Properties predicted by machine learning (not calculations):

formula & symmetry & theory & static ε$_r$ \\
\hline
Mg2SiO4 & Fd-3m & ML-DFT (r2SCAN) & 7.6 \\
ThSiO4 & I41/amd & ML-hybrid DFT (HSE06) & 12.3 \\
ErAsO$_4$ & I4$_1$/amd & ML-DFT (r2SCAN) & 9.4 \\
MnSeO3 & Pnma & ML-DFT (r2SCAN) & 12.9 \\
Sr$_4$TeSe$_3$ & Pmmm & ML-r2SCAN and r2SCAN+rVV10 & 10.5 \\
ZnBe$_2$Te$_3$ & P6$_3$/mmc & ML-r2SCAN and r2SCAN+rVV10 & 9.7 \\
Ca3ZrHf2Si3O15 & C2/c & ML-PBE0 & 19.4 \\
Lu$_2$W$_2$O$_7$ & C2/m & ML-r2SCAN+U, with HSE06's ε∞ & 20.8 \\